NiSi (nickel monosilicide) in No. 63, (111) facet by ML-r²SCAN -> surface energy 1.37 J m⁻²
(100)-oriented Dy2NCl3 surface in No. 60 by ML-r²SCAN+rVV10 -> surface energy 0.37 J m⁻²
Sr5(AsO4)3F in P63/m, (10-10) surface by ML-r²SCAN -> surface energy 0.73 J m⁻²
(110)-oriented HfPd7 surface in No. 225 by ML-r²SCAN -> surface energy 1.83 J m⁻²